# Learned estimates of DFT results for possibly hypothetical materials (not simulated directly)

ordered Zn0.75Hg0.25S in I-42m / ML-r2SCAN and r2SCAN+rVV10 / static εr: 10.6
SrSc2As2O7 in R32 / ML-r²SCAN / static εr: 8.2
CsKSn2P2 in R-3m / ML-r2SCAN and r2SCAN+rVV10 / static εr: 12.1
Fe4Cu2SnTe8Se2S2 in Cmc21 / ML-HSEsol / static εr: 20.0
Ba2(H2SiSe3)2(C2Se4) in C2/c / ML-r2SCAN and r2SCAN+rVV10 / static εr: 7.5
CoReF6 in R-3 / ML-r2SCAN+U and HSE06 / static εr: 4.87
CuPbO3 in C2/m / ML-r2SCAN+U, with HSE06's ε∞ / static εr: 14.0
Lu2InSb3I18 in Pmn2_1 / ML-r2SCAN and r2SCAN+rVV10 / static εr: 12.0
CsAlVF6 in Imma / ML-r2SCAN+U and HSE06 / static εr: 6.43
Dy2CuGa2O7 in Pnnm / ML-r²SCAN / static εr: 13.7
MgSn2Sb2S4O2 in Pm / ML-r2SCAN+rVV10 / static εr: 40.7
Tm2S3 in P2_1/m / ML-r²SCAN / static εr: 15.7